Machine-learning estimates, not calculations

According to ML-estimated HSE06, substitutional W on the Hf site immediately neighbouring one Fe atom in an interstitial position in monoclinic HfO2 in P21/c has an energy gain upon W_Hf(-1) + Fe_i(-2) → W_Hf–Fe_i(-3) of 0.97 eV.